Estimates, from a fitted model

Columns: ML-estimated energy of formation [eV/atom]; ML-estimated atomic volume [Å³]; ML-estimated thermal conductivity [W/(m K)]
Mo3N2: -0.37, 11.03, 22.3
Ag2Se2: -0.10, 22.7, 2.35
F4RbRh: -2.3, 15.16, 1.95
Ag2Al4Se7: -0.9, 24.2, 0.89
CsF4H: -1.5, 17.65, 0.80
SmGaO3: -3.1, 11.34, 6.1
Ce2CrN3: -1.6, 13.50, 4.08
Sr0.3Ba0.7S1.968 (P4_2/mnm): -1.7, 27.5, 1.40
CuNa: 0.13, 21.1, 93
Ta3C: -0.49, 14.73, 31.0
K2MnO10Re2: -1.9, 15.65, 1.54
Er3Ga5Te12: -0.9, 30.4, 0.97
MnO4Te: -1.5, 12.21, 6.2
ZrPd2: -0.77, 16.81, 17.7
Ba2GdNb3O11: -3.2, 14.15, 1.22
BaIO4 (Pnma): -1.5, 17.62, 1.60